{"compound": "TaCoSi2 (tantalum cobalt silicide)", "space_group": "P1", "system": "(100) facet", "method": "ML-RPBE", "adsorption energy of O by RPBE [eV]": -0.99}
{"compound": "Hf5As2Se4", "space_group": "C2/m", "system": "(20-1) facet", "method": "ML-RPBE", "adsorption energy of H by RPBE [eV]": 0.07}
{"compound": "SrCaNi intermetallic", "space_group": "P21/m", "system": "(20-1) facet", "method": "ML-RPBE", "adsorption energy of O by RPBE [eV]": -2.15}
{"compound": "Mn3SiNi2Ag8Sn", "space_group": "Fd-3m", "system": "(100) facet", "method": "ML-DFT (r2SCAN)", "adsorption energy of NH3 by r2SCAN [eV]": -0.75}
{"compound": "HoN4Ag", "space_group": "F-43m", "system": "(111) surface", "method": "ML-RPBE", "adsorption energy of H by RPBE [eV]": -0.07}
{"compound": "Ca3CoO4 (calcium cobalt oxide)", "space_group": "Pmmm", "system": "(010) facet", "method": "an ML model of the study of adsorption in HSE06 (starting from r²SCAN's structures)", "adsorption energy of F by HSE06 [eV]": 0.29}
{"compound": "Zr3Ag4Sn4 intermetallic", "space_group": "Immm", "system": "(121) facet", "method": "ML-RPBE", "adsorption energy of O by RPBE [eV]": -1.48}
{"compound": "ScAg2Bi intermetallic", "space_group": "P4/mmm", "system": "(101) facet", "method": "an ML model of the study of adsorption in HSE06+D4 (starting from r²SCAN's structures)", "adsorption energy of O by HSE06+D4 [eV]": -1.49}
{"compound": "CaFe4Al8 intermetallic", "space_group": "I4/mmm", "system": "(001) facet", "method": "ML-BEEF-vdW, on RPBE's structures", "adsorption energy of H by BEEF-vdW [eV]": -0.45}
{"compound": "YRu2GeC", "space_group": "Cmcm", "system": "(131) surface", "method": "ML-RPBE", "adsorption energy of H by RPBE [eV]": -0.75}
{"compound": "PrCr2 intermetallic", "space_group": "P63/mmc", "system": "(11-20) facet", "method": "ML-RPBE", "adsorption energy of S by RPBE [eV]": -3.10}
{"compound": "La6Mg23As", "space_group": "Fm-3m", "system": "(331) surface", "method": "ML-DFT (r2SCAN)", "adsorption energy of H by r2SCAN [eV]": -0.85}
{"compound": "CoZn2Si (cobalt zinc silicide)", "space_group": "F-43m", "system": "(211) facet", "method": "ML-RPBE", "adsorption energy of O by RPBE [eV]": -0.11}
{"compound": "Rh2WO7 (rhodium tungsten oxide)", "space_group": "P-1", "system": "(010) facet", "method": "an ML model of the study of adsorption in HSE06 (starting from r²SCAN's structures)", "adsorption energy of S by HSE06 [eV]": 0.17}
{"compound": "Ca4IrSe4N2", "space_group": "C2", "system": "(10-1) surface", "method": "ML-RPBE", "adsorption energy of H by RPBE [eV]": -0.29}
{"compound": "Sr2MgAg16 intermetallic", "space_group": "R3m", "system": "(01-18) facet", "method": "ML-DFT (r2SCAN)", "adsorption energy of O by r2SCAN [eV]": -0.62}
{"compound": "AgTi3Te6 (silver titanium telluride)", "space_group": "R-3", "system": "(0001) facet", "method": "ML-DFT (r2SCAN)", "adsorption energy of F by r2SCAN [eV]": 0.04}
{"compound": "La2Pd2In", "space_group": "P4/mbm", "system": "(100) surface", "method": "ML-RPBE", "adsorption energy of H by RPBE [eV]": -0.31}
{"compound": "RhAu2Sn4 intermetallic", "space_group": "C2/m", "system": "(131) facet", "method": "ML-RPBE", "adsorption energy of H by RPBE [eV]": 0.14}
{"compound": "CaAgAl3 intermetallic", "space_group": "I4mm", "system": "(110) facet", "method": "an ML model of the study of adsorption in HSE06 (starting from r²SCAN's structures)", "adsorption energy of O by HSE06 [eV]": -1.97}
{"compound": "Y3Ni8In intermetallic", "space_group": "R3m", "system": "(11-20) facet", "method": "ML-RPBE", "adsorption energy of H by RPBE [eV]": -0.70}
{"compound": "FeNi2Ge2As", "space_group": "Pnma", "system": "(210) facet", "method": "ML-RPBE", "adsorption energy of H by RPBE [eV]": -0.21}
{"compound": "Y12Pd4SO", "space_group": "R3m", "system": "(10-14) facet", "method": "ML-DFT (r2SCAN)", "adsorption energy of H by r2SCAN [eV]": -1.21}
{"compound": "Ba2Ir3 intermetallic", "space_group": "Cmce", "system": "(130) facet", "method": "ML-RPBE", "adsorption energy of N by RPBE [eV]": -0.50}